# A fitted model's guesses (not calculations)

## SrSi4Ag2Te4Se6 (space group P1, no. 1)
ML-r²SCAN results
remark: without LO-TO splitting
ω_max(Γ): 447 cm^-1

## C12I8Br3Cl (space group P21/c, no. 14)
ML-r2SCAN+rVV10 results
remark: without LO-TO splitting
ω_max(Γ): 1423 cm^-1

## Chevrel phase TmMo6Se8
ML-r²SCAN results
remark: without LO-TO splitting
ω_max(Γ): 318 cm^-1

## Sr2CaMoO6 (space group I4/m)
ML-r2SCANh results
remark: without LO-TO splitting
ω_max(Γ): 815 cm^-1

## Gd5Ge2O12 (space group C2/m)
ML-r²SCAN results
remark: without LO-TO splitting
ω_max(Γ): 664 cm^-1

## CoNb2(P2O7)3 (space group P21/c, no. 14)
ML-r2SCAN+U results
remark: without LO-TO splitting
ω_max(Γ): 1330 cm^-1

## AgCoHfS4 (space group Cm, no. 8)
ML-r²SCAN results
remark: without LO-TO splitting
ω_max(Γ): 374 cm^-1

## Ca2TiO4 (space group Fd-3m, no. 227)
ML-r2SCAN+U results
remark: without LO-TO splitting
ω_max(Γ): 743 cm^-1